Q: What does ML-r2SCAN give for a (10-11)-oriented surface of Ba8Si3Pd2Ru3O24 [P3121]?
A: The ionization energy is 3.72 eV.

Task: estimate the ML-r2SCAN result for amorphous Al68Sc18Si7Mg7 oxide (remark: a learned potential made the glass).
Answer: formation energy -3.20 eV/atom

Task: estimate the ML-r²SCAN+rVV10 result for Sr4TeO3 [R-3m] (at a temperature of 300 K).
Answer: isotopically pure lattice thermal conductivity 3.8 W/(m K)

Q: What does an ML model of the study of adsorption in HSE06+D4 (starting from r²SCAN's structures) give for a (11-20)-oriented surface of Y2Ti5Sb2N6 [R3m]?
A: The adsorption energy of O by HSE06+D4 is -1.93 eV.